HfGa2/6H-SiC(0001) interface by ML-r2SCAN -> interfacial energy 1.82 J/m2
FeW in P6_3/mmc, hexagonal, (10-10) slab by ML-r2SCAN -> workfunction 4.56 eV
BaCaO4Pt3Se4 in P-1, triclinic by ML-r2SCAN -> ΔHf -1.44 eV/atom
Al2O3/TiV interface, with 7 O/nm² at the interface by ML-r2SCAN (remark: a learned potential made the glass) -> work per unit area to separate the interface without relaxation 2.23 J/m2
AlGaLa2S6 in R-3, rhombohedral by ML-DD-RSH-CAM with spin-orbit coupling -> predicted band gap 2.38 eV
ABW-type LiZnPO4·H2O by ML-HSE06 -> ΔHf -1.88 eV/atom
Ca2NaO6Os in P2_1/c, monoclinic, (010) slab by ML-r2SCAN -> surface energy γ 0.87 J/m2
LiCaVO4 in C2/c, at 300 K by ML-r2SCAN -> κ_lat without phonon-isotope scattering 3.6 W/m·K
AlCuSeTe in P2/c, monoclinic by ML-r2SCAN -> electronic contribution to the dielectric constant 7.51
Ge53S22Si10Te10Sb5 glass by ML-r2SCAN+D3 (remark: a learned potential made the glass) -> predicted bandgap energy with band tails omitted 1.25 eV
Ge42S38Se14In6 glass by ML-r2SCAN+rVV10 (remark: a learned potential made the glass) -> volumetric mass density 4.10 g/cc
SiO2-Ta2O5-Al2O3 glass (25.7 mol% Ta2O5 and 13.2 mol% Al2O3, balance SiO2) by an ML model of a learned potential -> volumetric mass density 4.07 g/cc
Bi3GdO6 in Ia-3, cubic, V_O center by ML-PBE0 (remark: further charges may be stable) -> charge-state transition level (+1/0) referenced to the VBM 2.48 eV
monolayer SnSe2 on Td-WTe2 by ML-r2SCAN+rVV10 -> energy per unit area to separate the interface into unrelaxed slabs 0.25 J/m2
AgV(CrO4)2 in C2/m by ML-HSE06 -> predicted band gap 1.49 eV
Hf0.87Y0.13OxNy glass (N/(N+O) = 0.3) by ML-r2SCAN+rVV10 (remark: a learned potential made the glass) -> ΔE_form -3.12 eV/atom
amorphous Zr67La22Ti11 oxide by ML-r2SCAN with HSE06's shift (remark: a learned potential made the glass; this method failed a lab check) -> predicted Tauc optical gap 4.66 eV
FeLa3O6 in Cmc2_1, orthorhombic, V_La center by ML-HSE06 (remark: further charges may be stable) -> charge-state transition level (+1/0) referenced to the VBM 1.04 eV
CrGeO3 in C2/c, (22-1) surface by ML-r2SCAN+U -> VBM depth below vacuum 5.23 eV
LiO4ScSi in P31m, trigonal by ML-r2SCAN -> hole effective mass 3.19 m₀
amorphous La55Si38Y7 oxide by ML-r2SCAN (remark: a learned potential made the glass) -> energy of formation per atom -3.47 eV/atom
Mo(111) on a NiF2(110) substrate by ML-r2SCAN+rVV10 (remark: this method failed a lab check) -> work of interfacial separation 1.46 J/m2
BaAgScSe2S in Cmcm, (112) surface, from the bulk band edges by ML-r2SCAN -> VBM depth below vacuum 4.52 eV
ClGeH7NOSi4 in C2/m, monoclinic, (001) slab, from the bulk band edges by ML-r2SCAN+rVV10 -> VBM depth below vacuum 5.81 eV
Nb2Sn2Te5O17 in C2/m by ML-r2SCAN -> predicted band gap 2.37 eV
Pd impurity in Al at T = 400 K by ML-r2SCAN -> free energy of solute segregation to grain boundaries -0.40 eV
Ti0.63Al0.37OxNy glass (N/(N+O) = 0.6) by ML-r2SCAN+rVV10 (remark: a learned potential made the glass) -> Young's modulus 171 GPa
O7PbRh2STe2 in Fd-3m, cubic by ML-r2SCAN, quasi-harmonic to first order -> average linear CTE at 300 K (r2SCAN) 9.2 ppm/°C
Si0.81C0.19 glass (2.225 g/cm3) by ML-r2SCAN+rVV10 (remark: a learned potential made the glass) -> ΔE_form 0.33 eV/atom
Y(10-10)/single-layer MoSSe (S side down) contact by ML-r2SCAN+rVV10 -> energy per unit area to separate the interface into unrelaxed slabs 3.02 J/m2
Cs3Hf2KO6 in P6_3/mcm, hexagonal by ML-r2SCAN -> ΔHf -2.64 eV/atom
C6H5IN2O2 in P-1, triclinic by ML-r2SCAN+rVV10 -> effective mass of electrons 5.2 m₀